# Output of a DFT surrogate for possibly hypothetical materials (not first-principles results)

amorphous Ge₂₅B₄Se₇₁; ML-r²SCAN+rVV10 (remark: a learned potential made the glass); density 4.0 g/cm³
amorphous Ge38Sb33Te29; ML-r²SCAN+rVV10 (remark: a learned potential made the glass); density 5.7 g/cm³
amorphous 89.5ZrO₂-10.5Nb₂O₅ (mol%); ML-r²SCAN+rVV10 (remark: a learned potential made the glass); density 5.4 g/cm³
amorphous Ni51Nb27Si22; ML-r2SCAN meta-GGA (remark: a learned potential made the glass); density 7.9 g/cm³
amorphous Mo53B16Ni22Zr9; ML-r2SCAN meta-GGA (remark: a learned potential made the glass); density 8.9 g/cm³
amorphous La₀.₅₆W₀.₄₄O₀.₇₈₂N₀.₉₁₈; ML-r²SCAN+rVV10 (remark: a learned potential made the glass); density 7.2 g/cm³
amorphous Sb₆₅S₁₈Ta₁₇; ML-r²SCAN+rVV10 (remark: a learned potential made the glass); density 6.7 g/cm³
amorphous Zr₀.₇₆Y₀.₁₈Sc₀.₀₆O₁.₃₆₇N₀.₃₄₂; ML-r²SCAN+rVV10 (remark: a learned potential made the glass); density 5.4 g/cm³
amorphous 47.1B₂O₃-33.8SiO₂-19.1BaO (mol%); ML-r²SCAN+rVV10 (remark: a learned potential made the glass); density 2.7 g/cm³
amorphous 37.9Al₂O₃-56.6PbO-5.5SiO₂ (mol%); ML-r²SCAN+rVV10 (remark: a learned potential made the glass); density 5.7 g/cm³
amorphous 65.3Al₂O₃-34.7TiO₂ (mol%); ML-r²SCAN+rVV10 (remark: a learned potential made the glass); density 3.4 g/cm³
amorphous 71MgO-29Lu₂O₃ (mol%); ML-r²SCAN+rVV10 (remark: a learned potential made the glass); density 6.5 g/cm³
amorphous Sb₄₁Ge₂₆As₃₃; ML-r²SCAN+rVV10 (remark: a learned potential made the glass); density 5.6 g/cm³
Fe₄₆Co₂₄Al₁₄Zr₁₆ glass; ML-r2SCAN meta-GGA (remark: a learned potential made the glass); density 7.1 g/cm³
amorphous Si₀.₆₁Ti₀.₂₅B₀.₁₄O₁.₆₂₈N₀.₂₀₁; ML-r²SCAN+rVV10 (remark: a learned potential made the glass); density 2.6 g/cm³
amorphous Y₀.₇₈Ta₀.₂₂O₁.₅₂₂N₀.₁₃₂; ML-r²SCAN+rVV10 (remark: a learned potential made the glass); density 6.0 g/cm³
Zn₈₅W₁₅ glass; ML-r2SCAN meta-GGA (remark: a learned potential made the glass); density 9.0 g/cm³
amorphous 90.7TiO₂-9.3Nb₂O₅ (mol%); ML-r²SCAN+rVV10 (remark: a learned potential made the glass); density 4.1 g/cm³
amorphous 50HfO₂-21WO₃-16SrO-13TiO₂ (mol%); ML-r²SCAN+rVV10 (remark: a learned potential made the glass); density 7.1 g/cm³
amorphous Si₀.₈₈La₀.₁₂O₀.₅₉₇N₀.₈₉₅; ML-r²SCAN+rVV10 (remark: a learned potential made the glass); density 3.4 g/cm³
amorphous Sb₂₅Se₅₀S₂₅; ML-r²SCAN+rVV10 (remark: a learned potential made the glass); density 4.4 g/cm³
amorphous La58Te42 oxide; ML-r²SCAN+rVV10 (remark: a learned potential made the glass); density 5.8 g/cm³
amorphous Sn54Zn36Ge10 oxide; ML-r²SCAN+rVV10 (remark: a learned potential made the glass); density 6.1 g/cm³
amorphous Si₀.₈Ge₀.₂O₀.₆₃₃N₀.₉₁₁; ML-r²SCAN+rVV10 (remark: a learned potential made the glass); density 3.2 g/cm³
amorphous 42.8SnO₂-35.8ZrO₂-15.6In₂O₃-5.8SiO₂ (mol%); ML-r²SCAN+rVV10 (remark: a learned potential made the glass); density 6.1 g/cm³
amorphous Si38Ag22Se40; ML-r²SCAN+rVV10 (remark: a learned potential made the glass); density 4.8 g/cm³
amorphous 32.5Bi₂O₃-57TeO₂-6.6GeO₂-4HfO₂ (mol%); ML-r²SCAN+rVV10 (remark: a learned potential made the glass); density 7.1 g/cm³
Mo₅₇Ni₄₃ glass; ML-r2SCAN meta-GGA (remark: a learned potential made the glass); density 9.8 g/cm³
Cu₃₇Al₃₈Ta₁₆Zr₉ glass; ML-r2SCAN meta-GGA (remark: a learned potential made the glass); density 7.8 g/cm³
amorphous Sn76In19Al5 oxide; ML-r²SCAN+rVV10 (remark: a learned potential made the glass); density 6.5 g/cm³
amorphous Fe65B17Ta18; ML-r2SCAN meta-GGA (remark: a learned potential made the glass); density 10.0 g/cm³
amorphous 58.7ZrO₂-14.4Nb₂O₅-10.6Al₂O₃-16.2SiO₂ (mol%); ML-r²SCAN+rVV10 (remark: a learned potential made the glass); density 4.6 g/cm³